Machine-learning estimates, not calculations

Task: estimate the estimated HSE06 result for the Ti_Hf–W_Hf complex in polar orthorhombic hafnium dioxide in Pca21 (remark: shallow levels aren't counted).
Answer: ε(2+/+) − E_v 3.1 eV

Task: estimate the ML-HSE06 result for the La_Zr–Re_Hf complex in monoclinic ordered Hf0.5Zr0.5O2 in Pc (ordered alloy) (remark: shallow levels aren't counted).
Answer: ε(0/-) − E_v 3.87 eV